Neural-network predictions for known or invented materials (not calculations)

- cubic TiRu (110)/tetragonal FeF2 (110): ML-r2SCAN+rVV10 with HSE06 band edges (remark: this method failed a lab check) n-type SBH 2.1 eV